At the ML-r2SCAN+rVV10 level, a film of fcc Pt(111) on rock-salt MgO(100) shows a minimum interfacial distance of 2.44 Å. At the ML-r2SCAN+rVV10 level, a film of monoclinic Nb₂O₅(100) on hexagonal BaNiO₃(101̄0) shows a minimum interfacial distance of 2.13 Å.